Calculated results with some random noise added

We ran approximate HSE06 on a complex of a single C vacancy and As on the Si sublattice at nearest-neighbour separation in 4H-SiC [P63mc] and found that its binding energy (positive if they attract) (As_Si(+1) + v_C(+2) → As_Si–v_C(+3)) is -0.77 eV.
When C on O's site in polar orthorhombic HfO2 is calculated with approximate HSE06 (remark: the host may rearrange around C_O(+4)), the E_C − ε(+4/+3) is 3.85 eV.
When Si at a Hf site beside a La atom occupying a Zr site in Hf0.5Zr0.5O2 in hafnia's polar orthorhombic form, with Hf and Zr in alternate (001) planes is calculated with approximate HSE06 (remark: the host may rearrange around La_Zr–Si_Hf(+1); the host may rearrange around La_Zr–Si_Hf(+2)), the ε(+2/+1) − E_V is 0.56 eV.